Estimated by a model fitted to DFT

{"compound": "film of barium hexafluorostannate (01-12) [R-3] on scandium tantalate (110) [P2/c]", "method": "ML-predicted r2SCAN+rVV10", "work of separation [J/m²]": 1.07}
{"compound": "Pm-3m PdCu3(110) on P63/m Ti3Se4(10-10)", "method": "ML-predicted r2SCAN+rVV10", "work of separation [J/m²]": 2}
{"compound": "Pa-3 MgSe2(110) on F-43m ZrCoBi(110)", "method": "ML-predicted r2SCAN+rVV10", "work of separation [J/m²]": 2.26}
{"compound": "Pmmn Cu3Al(021) on Fm-3m Ac(111)", "method": "ML-predicted r2SCAN+rVV10", "work of separation [J/m²]": 2.47}
{"compound": "film of niobium phosphide (001) [I41md] on lanthanum nitride (100) [Fm-3m]", "method": "ML-predicted r2SCAN+rVV10", "remark": "this method failed a lab check: work of separation", "work of separation [J/m²]": 2.26}
{"compound": "Pm-3m KZnF3(100) on F-43m ZnSe(100)", "method": "ML-predicted r2SCAN+rVV10", "work of separation [J/m²]": 0.77}
{"compound": "film of titanium hydride (101) [I4/mmm] on LaRu2(110) [Fd-3m]", "method": "ML-predicted r2SCAN+rVV10", "work of separation [J/m²]": 2.98}
{"compound": "film of Mo3Te4(11-20) [R-3] on hafnium(0001) [P63/mmc]", "method": "ML-predicted r2SCAN+rVV10", "work of separation [J/m²]": 2.22}
{"compound": "film of lanthanum fluorosulfide (001) [P4/nmm] on Mg3NF3(100) [Pm-3m]", "method": "ML-predicted r2SCAN+rVV10", "work of separation [J/m²]": 0.97}
{"compound": "film of zinc metatitanate (10-14) [R-3] on dicalcium silicide (011) [Pnma]", "method": "ML-predicted r2SCAN+rVV10", "work of separation [J/m²]": 1.78}
{"compound": "Fddd TiGe2(111) on R-3m MgCN2(01-12)", "method": "ML-predicted r2SCAN+rVV10", "remark": "this method failed a lab check: work of separation", "work of separation [J/m²]": 0.34}
{"compound": "film of Cr3C(010) [Pnma] on sodium bifluoride (01-12) [R-3m]", "method": "ML-predicted r2SCAN+rVV10", "remark": "this method failed a lab check: work of separation", "work of separation [J/m²]": 0.83}